# Properties predicted by machine learning for materials that may not exist

Compound & Symmetry & Theory & Static permittivity \\
\hline
La$_4$Si$_2$O$_7$Se$_3$ & I4$_1$/amd, tetragonal & ML-r²SCAN and HSE06 & 18.7 \\
HfMn$_3$Sr$_4$O$_{12}$ & P2$_1$, monoclinic & ML-r²SCAN+U and HSE06 & 29.4 \\
Sn$_3$BaO$_4$ & P2$_1$/c, monoclinic & ML-r2SCAN & 13.0 \\
Li$_6$Be$_3$Gd$_4$O$_{12}$ & R3c, rhombohedral & ML-r2SCAN & 15.8 \\
Cs$_{5}$Sb$_{3}$Se$_{11}$Zn & P2$_{1}$ & ML-r²SCAN and r²SCAN+rVV10 & 8.6 \\
Nb$_2$ULi$_{12}$S$_{12}$ & C2/m, monoclinic & ML-r2SCAN & 17.1 \\
KNbNd$_{2}$O$_{6}$ & P2$_{1}$/c & ML-HSE06 & 20.4 \\
Mn$_8$Li$_8$SbP$_7$ & P$\bar{1}$, triclinic & ML-r2SCAN & 18.4 \\
ScZnF$_5$ & C2/c, monoclinic & ML-PBEsol+U & 9.0 \\
Cu5O9 & P-1 & ML-r²SCAN+U, with HSE06's ε∞ & 12.4 \\
yttrium orthotantalate & C2/c, monoclinic & ML-r2SCAN & 18.6 \\
SrVBiO5 & P-1 & ML-r2SCAN & 13.8 \\
GaCoTeO$_6$ & P4$_2$nm, tetragonal & ML-r²SCAN+U and HSE06 & 11.1 \\
ZrO$_4$Po & P2$_1$2$_1$2$_1$, orthorhombic & ML-r²SCAN+D4 & 34.9 \\
KNbO3 & P4mm & ML-r2SCAN & 39.5 \\
ScBeLa$_3$S$_7$ & C2/c, monoclinic & ML-r²SCAN and HSE06 & 18.5 \\
GaCoF$_6$ & R$\bar{3}$, rhombohedral & ML-r²SCAN+U and HSE06 & 6.22 \\
Li$_2$TaS$_6$As & Cmcm, orthorhombic & ML-r2SCAN & 10.9 \\
TlRbSe$_3$ & P2$_1$/c, monoclinic & ML-r2SCAN & 12.5 \\
Sn$_3$Yb$_2$Cl$_2$O$_8$ & P$\bar{3}$m1, trigonal & ML-r²SCAN and r²SCAN+rVV10 & 10.0 \\
Ca2GaTaO6 & Cm & ML-r2SCAN & 28.1 \\
yttrium cyanamide & C2/m, monoclinic & ML-r2SCAN & 10.6 \\
TbP$_3$O$_9$ & Cc, monoclinic & ML-r2SCAN & 5.82 \\
CdMgGe$_2$P$_4$ & I$\bar{4}$, tetragonal & ML-r²SCAN and r²SCAN+rVV10 & 11.6 \\